Q: What does ML-r²SCAN+rVV10 with HSE06 band edges give for the rhombohedral KLaO₂(101̄4)/monoclinic AlNbO₄(110) heterointerface?
A: The valence-band edge of KLaO₂ above that of AlNbO₄ is 0.89 eV.

Q: What does ML-r²SCAN+rVV10 give for zinc-blende ZnTe(110) covered by B1 NaI(110) (remark: this method failed a lab check)?
A: The ideal work of separation is 0.43 J/m2.

Q: What does ML-GGA-PBEsol give for orthorhombic Hf₃C₂O (Immm, no. 71)?
A: The incompressibility is 247 GPa.

Q: What does ML-r²SCAN give for the (10-10) surface of LaTaO3 (R-3c)?
A: The E_vac − E_VBM is 2.96 eV.

Q: What does ML-r²SCAN give for (V,Sc)O_x-inserted amorphous SiO₂/HfO₂ (inserted cations: 75% V, 25% Sc) (remark: a learned potential made the glass; this method failed a lab check; the HfO2 is largely crystalline)?
A: The ΔV_th is -0.181 V.

Q: What does ML-r²SCAN+rVV10 with HSE06 band edges give for the AuIn₂(111)–1L MoTe₂ interface (remark: this method failed a lab check)?
A: The n-type barrier height is 0.53 eV.

Task: estimate the ML-PBE0 result for cubic YOF (F4̄3m, no. 216).
Answer: estimated VBM–CBM gap 7.79 eV

Q: What does ML-r²SCAN+rVV10 give for cubic Ba₂MgWO₆(110) covered by hexagonal Sc₅Si₃(101̄0) (remark: this method failed a lab check)?
A: The ideal work of separation is 2.16 J/m2.

Task: estimate the ML-r²SCAN+rVV10 result for the (100) facet of monoclinic LuAgV₂Te₄ (P2₁/m, no. 11).
Answer: E_surf 0.64 J/m2

Q: What does ML-r²SCAN and r²SCAN+rVV10 give for triclinic CsUBr₆ (P1̄, no. 2)?
A: The low-frequency dielectric constant is 6.6.

Task: estimate the ML-r²SCAN+rVV10 result for the Sn(101)–1L PtSe₂ interface.
Answer: unrelaxed separation energy per unit area 0.48 J/m2

Task: estimate the ML model of the study of adsorption in HSE06 (starting from r²SCAN+rVV10's structures) result for the (110) surface of ZnSiP2 (I-42d).
Answer: energy of adsorption of CO from the Heyd–Scuseria–Ernzerhof (HSE06) functional -0.34 eV

Task: estimate the ML-r²SCAN result for the CuGa₂/In₂AsP(001) interface.
Answer: interfacial energy per unit area (γ_int) 0.59 J/m2

Task: estimate the ML-r²SCAN result for tetragonal SrAuZn₂In (I4mm, no. 107).
Answer: estimated VBM–CBM gap 0.00 eV

Task: estimate the ML-r²SCAN+rVV10 result for Nb(110) on Nb₂O₅(110) (remark: this method failed a lab check).
Answer: ideal work of separation 2.45 J/m2

Q: What does ML-r²SCAN+rVV10 with HSE06 band edges give for Al on Sn's site in SrZnSnS4 (Fdd2) (remark: further charges may be stable)?
A: The ε(0/-) − E_v is 0.80 eV.